a-Ge₆₄Sb₂₁Si₁₅ by ML-r2SCAN meta-GGA (remark: a learned potential made the glass) -> ε(0) 23.7
Ga₃SiCN₃ [Pm] by ML-HSE06 hybrid DFT -> predicted E_gap 3.82 eV
Ti6PdBi2 [P-62m], (11-20) surface by ML-RPBE -> E_ads(C) from RPBE 0.62 eV
film of crystalline Hf₃BaN₄ on HfO₂ by ML-r2SCAN meta-GGA (remark: a learned potential made the glass; this method failed a lab check) -> effective work function (EWF) 3.40 eV
BL PdPS by ML-r²SCAN+rVV10 (remark: this method failed a lab check) -> W_sep 0.440 J/m2
Ti3SiC2 on BeTe(001) by ML-r2SCAN meta-GGA -> interfacial energy per unit area (γ_int) -0.68 J/m2
a-Si₀.₈₄Sc₀.₁₆OxNy (N/(N+O) = 0.26) by ML-r2SCAN meta-GGA (remark: a learned potential made the glass) -> ΔE_form -2.46 eV/atom
Ta₀.₆Dy₀.₄O₂.₁ deposited on 1L-WS₂ by ML-r²SCAN with hybrid band edges (remark: a learned potential made the glass; this method failed a lab check; 4f levels left out) -> conduction band offset (barrier for electrons) 1.50 eV
Hf [P6₃/mmc], dilute solid solution of molybdenum by ML-r2SCAN meta-GGA -> solution energy E_sol (elemental solute reference) 1.16 eV
Sc₆SbSe₃ [P2₁/m], neutral selenium monovacancy (V_Se), under selenium-rich conditions by ML-r2SCAN meta-GGA -> ΔEf 4.23 eV
a-Al₀.₉Ta₀.₁O₁.₆ by ML-r2SCAN meta-GGA (remark: a learned potential made the glass) -> ε(0) 9.6
LiBeN [P21/c], C on N's site by ML-r²SCAN with HSE06 band edges (remark: further charges may be stable) -> transition level ε(0/-) measured from the VBM 2.01 eV